* Zr₅Ga₃S (space group P6₃/mcm, #193): ML-r²SCAN rigidity modulus 80 GPa
* Cd₂ZnO₃ (space group Imm2, #44), Zn-site Li, in the growth limit that most favours this defect: ML-r2SCAN with HSE06 band edges (remark: further charges may be stable) defect formation energy at mid-gap 1.45 eV
* amorphous Pb35Ti33Zr17Ni15 oxynitride with 6% N: ML-r2SCAN+rVV10 (remark: a learned potential made the glass) formation energy per atom (E_form) -2.56 eV atom⁻¹
* (112̄0)-oriented BaSrZn₂In₇Pt₃ surface (space group P6/mmm, #191): ML-RPBE E_ads of CO (RPBE) -0.85 eV
* (110)-oriented LiMgGaP₂ surface (space group I2₁2₁2₁, #24): ML-r²SCAN surface energy σ 0.74 J m⁻²
* ordered CaTe₀.₂₅Se₀.₇₅ (space group Pmmm, #47): ML-r2SCAN and r2SCAN+rVV10 high-frequency dielectric constant 5.29
* Fm-3m Rh2P(110) on Pn-3m SiC2N4(100): ML-r2SCAN+rVV10 (remark: this method failed a lab check) separation work 1.19 J m⁻²
* a-Ta₀.₆₅Si₀.₃₅O₁.₇₂N₀.₄₀₃: ML-r2SCAN+rVV10 (remark: a learned potential made the glass) mass density 6.29 g cm⁻³